1. Bi₂YBa₃S₉ [P3̄m1]: ML-r²SCAN shear modulus 28.7 GPa